Values estimated by a neural network for materials that may not exist

[ML-r²SCAN on a learned potential's paths] Sr5MgAg2 (space group I4/mcm), Mg diffusion via vacancies, path: the easiest: migration energy barrier = 1.02 eV
[ML-r²SCAN on a learned potential's paths] PbO2 (lead dioxide) (space group Pbcn), O diffusion via vacancies, path: the easiest: migration energy barrier = 0.73 eV
[ML-HSE06 on a learned potential's paths] Sc2O3 (scandium oxide) (space group P-421c), O diffusion via vacancies, ion charge: -2, path: the easiest: migration energy barrier = 0.64 eV
[ML-HSE06 on a learned potential's paths] CaCd2O3 (space group R-3m), Cd diffusion via vacancies, ion charge: 2, path: the easiest: migration energy barrier = 0.98 eV
[ML-r²SCAN+rVV10 on a learned potential's paths] Mg2CdTeSe2 (space group Cmc21), Se diffusing interstitially, path: the easiest: migration energy barrier = 0.45 eV
[ML-r²SCAN on a learned potential's paths] Sc3SnC (space group Pm-3m), Sc diffusing interstitially, path: the easiest: migration energy barrier = 0.55 eV
[ML-r²SCAN on a learned potential's paths] Ag2SiS3 (space group P21/c), Ag diffusion via vacancies, ion charge: 1, path: the easiest: migration energy barrier = 0.17 eV
[ML-r²SCAN on a learned potential's paths] Ti3AlGeSi4 (space group Cmc21), Si diffusion via vacancies, path: the easiest: migration energy barrier = 0.60 eV
[ML-r²SCAN+rVV10 on a learned potential's paths] VTe2 (vanadium ditelluride) (space group R3m), Te diffusion via vacancies, path: the easiest: migration energy barrier = 1.07 eV
[ML-r²SCAN+U on a learned potential's paths] GdCrO3 (gadolinium chromite) (space group Pnma), O diffusing interstitially, ion charge: -2, path: the easiest: migration energy barrier = 0.56 eV
[ML-HSE06 on a learned potential's paths] LiAlHO (space group P2/m), Li diffusion via vacancies, ion charge: 2, path: the easiest: migration energy barrier = 0.67 eV
[ML-r²SCAN on a learned potential's paths] BaBi2Se6 (space group P-31m), Se diffusing interstitially, path: the easiest: migration energy barrier = 0.61 eV
[ML-r²SCAN on a learned potential's paths] Sr3SnO (space group R-3m), O diffusion via vacancies, ion charge: -2, path: the easiest: migration energy barrier = 3.12 eV
[ML-r²SCAN on a learned potential's paths] LaInO3 (space group P63cm), La migration by the vacancy mechanism, charge: 3, path: the easiest: migration energy barrier = 2.67 eV
[ML-HSE06 on a learned potential's paths] C4H6O7Sr (space group P21), Sr migration by the vacancy mechanism, charge: 2, path: the easiest: migration energy barrier = 1.84 eV
[ML-r²SCAN+rVV10 on a learned potential's paths] Y2S3 (yttrium sulfide) (space group Pnma), Y diffusion via vacancies, ion charge: 3, path: the easiest: migration energy barrier = 1.50 eV